Estimated by a model fitted to DFT

{"formula": "NiSb(10-10) on SnSe2(0001)", "xc": "ML-r2SCAN+rVV10", "remark": "this method failed a lab check: work of separation", "work of separation per unit area [J m-2]": 0.33}
{"formula": "P4/mbm Nb3B2(100) on Pnma CuSbS2(001)", "xc": "ML-r2SCAN+rVV10", "remark": "this method failed a lab check: work of separation", "work of separation per unit area [J m-2]": 3.64}